ML-r²SCAN+rVV10 with HSE06 band edges gives Pnma BaCl₂(001) deposited on Fm3̄m NaF(100), coincidence cell 2 a valence band offset Ev(film) − Ev(substrate) of 1.87 eV. ML-r²SCAN+rVV10 with HSE06 band edges predicts that P6₃/mmc WSe₂(0001) deposited on P4̄m2 InGaSb₂(112) [zincblende (110)], coincidence cell 2 has a valence band offset Ev(film) − Ev(substrate) of -0.61 eV. ML-r²SCAN+rVV10 with HSE06 band edges predicts that Fd3̄m Si(111) deposited on P6̄2m CaP(101̄0) has a valence band offset Ev(film) − Ev(substrate) of 0.05 eV. ML-r²SCAN+rVV10 with HSE06 band edges predicts that Fm3̄m RbI(100) deposited on I4/mmm K₂HgO₂(001) has a valence band offset Ev(film) − Ev(substrate) of -1.00 eV. ML-r²SCAN+rVV10 with HSE06 band edges predicts that P212121 GeF2(011) on Cmce Ba2PdF6(111), fit 2 has a valence band offset Ev(film) − Ev(substrate) of 0.14 eV. ML-r²SCAN+rVV10 with HSE06 band edges predicts that P63/mmc InGaO3(0001) on Pnma Ca2SiO4(010) has a valence band offset Ev(film) − Ev(substrate) of -0.51 eV. ML-r²SCAN+rVV10 with HSE06 band edges predicts that P4̄m2 AlInP₂(001) [zincblende (100)] deposited on P4₂/mnm ZnSb₂O₆(100) has a valence band offset Ev(film) − Ev(substrate) of 2.73 eV. ML-r²SCAN+rVV10 with HSE06 band edges predicts that C2/c LaNbO₄(221̄) deposited on Fm3̄m Rb₂S(110), coincidence cell 3 has a valence band offset Ev(film) − Ev(substrate) of -2.01 eV. ML-r²SCAN+rVV10 with HSE06 band edges gives P3̄m1 Ba₃MgNb₂O₉(011̄1) deposited on P4̄m2 InGaAs₂(112) [zincblende (110)], coincidence cell 4 a valence band offset Ev(film) − Ev(substrate) of -2.86 eV. ML-r²SCAN+rVV10 with HSE06 band edges gives Cm AlGa₃N₄(010) [wurtzite (11-20)] deposited on C2/c ZrMo₂O₈(201̄) a valence band offset Ev(film) − Ev(substrate) of 1.82 eV. ML-r²SCAN+rVV10 with HSE06 band edges predicts that P1̄ HfZrO₄(001) [baddeleyite (001)] deposited on P6₃/mmc MoS₂(0001) has a valence band offset Ev(film) − Ev(substrate) of -2.37 eV. ML-r²SCAN+rVV10 with HSE06 band edges gives P6₃/mmc WS₂(0001) deposited on Cmc2₁ Si₂N₂O(100) a valence band offset Ev(film) − Ev(substrate) of 4.36 eV. ML-r²SCAN+rVV10 with HSE06 band edges gives Cmcm CsCuO(110) deposited on 4H SiC(101̄0) a valence band offset Ev(film) − Ev(substrate) of 1.21 eV. ML-r²SCAN+rVV10 with HSE06 band edges predicts that R3̄m NaRhO₂(0001) deposited on Pm3̄m BaSnO₃(110) has a valence band offset Ev(film) − Ev(substrate) of 1.96 eV. ML-r²SCAN+rVV10 with HSE06 band edges predicts that R3̄ BiI₃(011̄2) deposited on Fm3̄m Mg₂Si(111) has a valence band offset Ev(film) − Ev(substrate) of -1.98 eV. ML-r²SCAN+rVV10 with HSE06 band edges gives P3̄m1 La₂O₂Se(0001) deposited on P3₂21 SiO₂(011̄1) a valence band offset Ev(film) − Ev(substrate) of 3.16 eV. ML-r²SCAN+rVV10 with HSE06 band edges gives P3̄m1 MgBr₂(0001) deposited on R3̄m RbTbSe₂(101̄4), coincidence cell 2 (remark: 4f levels left out) a valence band offset Ev(film) − Ev(substrate) of -3.19 eV. ML-r²SCAN+rVV10 with HSE06 band edges gives P3̄m1 La₂O₂S(0001) deposited on I4̄2d MgGeAs₂(110) a valence band offset Ev(film) − Ev(substrate) of -1.82 eV. ML-r²SCAN+rVV10 with HSE06 band edges gives Pbcn Rh₂O₃(001) deposited on P3₁21 AlAsO₄(011̄2) a valence band offset Ev(film) − Ev(substrate) of 2.31 eV. ML-r²SCAN+rVV10 with HSE06 band edges gives Pnma Ca2Sn(100) on P-4m2 CdZnTe2(100) [zincblende (110)] a valence band offset Ev(film) − Ev(substrate) of 1.12 eV. ML-r²SCAN+rVV10 with HSE06 band edges gives Pnnm Bi2O2S(021) on R-3m Bi2GeTe4(0001) a valence band offset Ev(film) − Ev(substrate) of -0.28 eV. ML-r²SCAN+rVV10 with HSE06 band edges predicts that Pca2₁ PtGeSe(010) deposited on Pnma YAlO₃(001) has a valence band offset Ev(film) − Ev(substrate) of 2.22 eV. ML-r²SCAN+rVV10 with HSE06 band edges predicts that Fm-3m MgO(100) on F-43m YPtSb(110) has a valence band offset Ev(film) − Ev(substrate) of -3.92 eV. ML-r²SCAN+rVV10 with HSE06 band edges predicts that P3̄m1 MgCl₂(0001) deposited on Fm3̄m CaF₂(110) has a valence band offset Ev(film) − Ev(substrate) of -0.12 eV.